# Approximate values from a learned model for possibly hypothetical materials (not calculations)

compound  symmetry  method  maximum plasma frequency [eV]
Y5Mg4B  P4/mmm  ML-r2SCAN  2.64